Machine-learning estimates, not calculations

At the surrogate HSE06 level, Sb substituting for Si and a single Lu atom replacing Si on neighbouring sites in alpha-quartz SiO2 in P3221 shows a binding energy of the neutral pair of 4.07 eV.
According to surrogate r2SCAN, the Ti interstitial in the +3 charge state in InGaZnO4 (ordered crystalline) has a kinetic barrier to long-range diffusion of 1.34 eV.
According to estimated HSE06, the As_In-S_O pair in bixbyite In2O3 in Ia-3 has a binding energy for As_In(0) + S_O(0) → As_In–S_O(0) of 0.95 eV.
At the surrogate HSE06 level, a single Sc atom replacing La as a nearest neighbour of the Li-on-La substitution in rhombohedral perovskite LaAlO3 shows a binding energy of the pair in charge state +2 of 0.39 eV.
At the ML-estimated HSE06 level, the W_Ga-V_O pair in β-Ga2O3 shows a binding energy associated with W_Ga(+1) + v_O(+2) → W_Ga–v_O(+3) of -0.58 eV.
At the ML-r2SCAN level, F_Pt–V_Pt pair in Pt in Fm-3m (fcc) shows a migration energy of 0.79 eV.
At the surrogate r2SCAN level, substitutional Zn on the Au sublattice diffusing with a Au vacancy in fcc Au shows a migration energy of 0.57 eV.
According to surrogate r2SCAN, the Sb_N-V_N pair in TiN (rock-salt) has an energy barrier for diffusion (excluding formation) of 3.95 eV.
At the ML-predicted HSE06 level, a nearest-neighbor pair of Si on the O site and substitutional C on the O sublattice in hexagonal La2O3 in P-3m1 shows an energy released by the reaction C_O(+2) + Si_O(0) → C_O–Si_O(+2) of 3.18 eV.
According to ML-HSE06, interstitial H next to interstitial K in germanium (remark: shallow levels aren't counted) has a transition level above valence band (+2/0) of 0.04 eV.
At the ML-r2SCAN level, As substituting O and migrating via a O vacancy in charge state +3 in rock-salt MgO shows a diffusion barrier of 2.58 eV.
At the surrogate HSE06 level, a single Li interstitial and substitutional Ta on the In site on neighbouring sites in CuAu-type InGaAs2 (an ordered alloy) shows a binding energy of the complex formed via Ta_In(+1) + Li_i(+1) → Ta_In–Li_i(+2) of -0.25 eV.